ML estimates for possibly hypothetical materials (not calculations).

We ran ML-r2SCAN on trigonal Na<sub>17</sub>IrMo<sub>18</sub>O<sub>36</sub> in P-3m1 and found that its estimated energy band gap is 1.17 eV.

When hexagonal ZrCoCu<sub>5</sub>Ni<sub>5</sub> in P6/mmm is calculated with ML-r2SCAN, quasi-harmonic to first order, the direction-averaged linear expansion coefficient α<sub>L</sub>(300 K) computed with the r2SCAN functional is 11.8 ppm/K.

When Y<sub>0.68</sub>Si<sub>0.32</sub>O<sub>1.126</sub>N<sub>0.356</sub> glass is calculated with ML-r2SCAN (remark: a learned potential made the glass), the estimated electronic gap counting tail states is 3.35 eV.

When the InTaO<sub>4</sub> (010)–CoAl (110) interface is calculated with ML-r2SCAN+rVV10 with HSE06 band edges, the electron Schottky barrier is 1.50 eV.